# Approximate values from a learned model (not first-principles results)

Task: estimate the ML-r²SCAN result for SrGe2O5 (Pbam).
Answer: mean linear thermal expansion at 300 K 7 ppm/K

Task: estimate the ML-r2SCAN+rVV10, quasi-harmonic to first order result for Pr5Fe2Ru8Zr2Si3 (#12).
Answer: mean linear thermal expansion at 300 K by r2SCAN 8 10⁻⁶/K

Q: What does ML-r2SCAN, quasi-harmonic to first order give for Mg2SiO4 (#148)?
A: The mean linear thermal expansion at 300 K by r2SCAN is 1 10⁻⁶/K.

Q: What does ML-r2SCAN, quasi-harmonic to first order give for K2Li2MgCdS4 (#1)?
A: The mean linear thermal expansion at 300 K by r2SCAN is 22 10⁻⁶/K.

Q: What does ML-r²SCAN give for Sr2Zn2In5Sn5 (#51)?
A: The mean linear thermal expansion at 300 K is 20 ppm/K.

Q: What does ML-r²SCAN give for antiperovskite Sc3SnC?
A: The mean linear thermal expansion at 300 K is 8 ppm/K.

Q: What does ML-r2SCAN, quasi-harmonic to first order give for BaIr6Si4 (P6/mmm)?
A: The mean linear thermal expansion at 300 K by r2SCAN is 7 10⁻⁶/K.

Task: estimate the ML-r2SCAN, quasi-harmonic to first order result for Gd7LuGa14Hg2Rh7 (P4mm).
Answer: mean linear thermal expansion at 300 K by r2SCAN 12 10⁻⁶/K

Q: What does ML-r2SCAN+rVV10 give for Li3GaAs2 (#72)?
A: The mean linear thermal expansion at 300 K is 23 ppm/K.

Q: What does ML-r²SCAN give for K2UOSe3 (#71)?
A: The mean linear thermal expansion at 300 K is 22 ppm/K.

Task: estimate the ML-r2SCAN, quasi-harmonic to first order result for NbMnB2 (#62).
Answer: mean linear thermal expansion at 300 K by r2SCAN 6 10⁻⁶/K

Task: estimate the ML-r2SCAN, quasi-harmonic to first order result for Ac3Ga3Sb4 (#220).
Answer: mean linear thermal expansion at 300 K by r2SCAN 15 10⁻⁶/K

Q: What does ML-r2SCAN, quasi-harmonic to first order give for PuInMoO5 (#14)?
A: The mean linear thermal expansion at 300 K by r2SCAN is 6 10⁻⁶/K.

Task: estimate the ML-r2SCAN, quasi-harmonic to first order result for SrLaDy3O7 (#35).
Answer: mean linear thermal expansion at 300 K by r2SCAN 9 10⁻⁶/K

Q: What does ML-r²SCAN give for NdAl3C3 (#160)?
A: The mean linear thermal expansion at 300 K is 7 ppm/K.

Task: estimate the ML-r2SCAN, quasi-harmonic to first order result for Y2InSn3 (Cmmm).
Answer: mean linear thermal expansion at 300 K by r2SCAN 16 10⁻⁶/K

Q: What does ML-r2SCAN, quasi-harmonic to first order give for La7Sc3In9N19 (#166)?
A: The mean linear thermal expansion at 300 K by r2SCAN is 9 10⁻⁶/K.

Task: estimate the ML-r²SCAN result for Na3FeO3 (#14).
Answer: mean linear thermal expansion at 300 K 19 ppm/K

Task: estimate the ML-r2SCAN, quasi-harmonic to first order result for Ta5Sb4 (I4/m).
Answer: mean linear thermal expansion at 300 K by r2SCAN 8 10⁻⁶/K

Task: estimate the ML-r²SCAN result for Y2Ga2C (P63/mmc).
Answer: mean linear thermal expansion at 300 K 10 ppm/K

Task: estimate the ML-r²SCAN result for Ti3Ni2Au3 (P-62m).
Answer: mean linear thermal expansion at 300 K 11 ppm/K

Task: estimate the ML-r²SCAN result for Cr12NbO20 (#197).
Answer: mean linear thermal expansion at 300 K 6 ppm/K

Task: estimate the ML-r2SCAN, quasi-harmonic to first order result for Cu4AgAu5 (#123).
Answer: mean linear thermal expansion at 300 K by r2SCAN 18 10⁻⁶/K

Task: estimate the ML-r2SCAN, quasi-harmonic to first order result for DyGeO (#166).
Answer: mean linear thermal expansion at 300 K by r2SCAN 9 10⁻⁶/K

Q: What does ML-r2SCAN, quasi-harmonic to first order give for Zr2CuSb (#63)?
A: The mean linear thermal expansion at 300 K by r2SCAN is 10 10⁻⁶/K.

Task: estimate the ML-r2SCAN+U result for SmVCrO5 (#160).
Answer: mean linear thermal expansion at 300 K 7 ppm/K

Task: estimate the ML-r²SCAN result for CuSnHSe3 (Cm).
Answer: mean linear thermal expansion at 300 K 12 ppm/K

Q: What does ML-r²SCAN give for Sr3BeP4 (#206)?
A: The mean linear thermal expansion at 300 K is 12 ppm/K.

Q: What does ML-r²SCAN give for Cu4SiGe7 (#229)?
A: The mean linear thermal expansion at 300 K is 18 ppm/K.

Task: estimate the ML-r²SCAN result for AlTaO4 (#15).
Answer: mean linear thermal expansion at 300 K 5 ppm/K

Q: What does ML-r2SCAN, quasi-harmonic to first order give for Y3Rh4Bi4 (#216)?
A: The mean linear thermal expansion at 300 K by r2SCAN is 11 10⁻⁶/K.

Task: estimate the ML-r2SCAN, quasi-harmonic to first order result for Sc3Al2Ga19Cu3Au6 (P4/nmm).
Answer: mean linear thermal expansion at 300 K by r2SCAN 15 10⁻⁶/K